Within an ML model of the study of a defect (r²SCAN+rVV10, against HSE06's band edges), the F_Te defect in ordered Hg0.5Zn0.5Te (I-42d) (remark: further charges may be stable) is found to have a defect formation energy E_f (EF at midgap, most favorable chemical potentials) of 1.4 eV.